Estimates for ideal, clean interfaces

Ni(111) (Fm3̄m)/MgB₄(100) (Pnma) by ML-predicted r2SCAN+rVV10 (remark: this method failed a lab check: work of separation) → separation work 2.64 J/m^2
P4/nmm TmOI(001) on R-3m YOF(0001) by ML-predicted r2SCAN+rVV10 → separation work 0.23 J/m^2
Os(101̄1) (P6₃/mmc)/SrAl₄O₇(110) (C2/c) by ML-predicted r2SCAN+rVV10 (remark: this method failed a lab check: work of separation) → separation work 1.91 J/m^2
P3121 Se(10-10) on Cmc21 Cs2S3(110) by ML-predicted r2SCAN+rVV10 → separation work 0.25 J/m^2
ScNbO₄(010) (P2/c)/Ag₂GeO₃(010) (P2₁2₁2₁) by ML-predicted r2SCAN+rVV10 → separation work 1.39 J/m^2
Pt(111) (Fm3̄m)/LuPd(110) (Pm3̄m) by ML-predicted r2SCAN+rVV10 → separation work 4.4 J/m^2
I-4 Ti3Ge(101) on P42/mnm MoO2(101) by ML-predicted r2SCAN+rVV10 → separation work 3.97 J/m^2
Ir(111)/rutile-structured GeO₂(101) stack by ML-predicted r2SCAN+rVV10 (remark: this method failed a lab check: a work of adhesion's change between two substrates) → ideal work of separation (W_sep) 1.49 J/m^2
Cu₃Au(100) (Pm3̄m)/PbCl₂(001) (Pnma) by ML-predicted r2SCAN+rVV10 (remark: this method failed a lab check: work of separation) → separation work 0.82 J/m^2
CsPbF₃(110) (Pm3̄m)/SiO₂(011̄1) (P3₂21) by ML-predicted r2SCAN+rVV10 → separation work 1.97 J/m^2
Pd₃Te₂(110) (Cmcm)/B₆As(011̄2) (R3̄m) by ML-predicted r2SCAN+rVV10 (remark: this method failed a lab check: work of separation) → separation work 2.14 J/m^2
Ru(0001) (P6₃/mmc)/TaTe₂(201̄) (C2/m) by ML-predicted r2SCAN+rVV10 → separation work 1.86 J/m^2
CaTi₂O₄(001) (Cmcm)/La₂BiO₂(101) (I4/mmm) by ML-predicted r2SCAN+rVV10 → separation work 1.18 J/m^2
VTc(110) (Pm3̄m)/SrTiO₃(100) (Pm3̄m) by ML-predicted r2SCAN+rVV10 (remark: this method failed a lab check: work of separation) → separation work 2.24 J/m^2
Zr(101̄0) (P6₃/mmc)/Cr₃C(011) (Pnma) by ML-predicted r2SCAN+rVV10 → separation work 4.46 J/m^2
P-3m1 AgScSe2(10-10) on Pnma GeSe(100) by ML-predicted r2SCAN+rVV10 → separation work 0.33 J/m^2
Pm-3m FeNi3(100) on P63/mmc Mg(0001) by ML-predicted r2SCAN+rVV10 → separation work 3 J/m^2
Cu(100) (Fm3̄m)/ScGe(001) (Cmcm) by ML-predicted r2SCAN+rVV10 → separation work 2.47 J/m^2
Fm-3m TaC(100) on F-43m GaN(110) by ML-predicted r2SCAN+rVV10 (remark: this method failed a lab check: work of separation) → separation work 2.41 J/m^2
HgIn(011̄2) (R3̄m)/TaIr₃(111) (Pm3̄m) by ML-predicted r2SCAN+rVV10 → separation work 2.79 J/m^2
SrPd₂(100) (Fd3̄m)/TaP(001) (I4₁md) by ML-predicted r2SCAN+rVV10 → separation work 3.18 J/m^2
GeTe(100) (Fm3̄m)/AgIn₅Se₈(001) (P4̄2m) by ML-predicted r2SCAN+rVV10 → separation work 0.43 J/m^2
Ti₈Se₃(201̄) (C2/m)/Ta(110) (Im3̄m) by ML-predicted r2SCAN+rVV10 → separation work 4.24 J/m^2
P63mc CdBr2(0001) on I4/mmm SnF4(001) by ML-predicted r2SCAN+rVV10 → separation work 0.13 J/m^2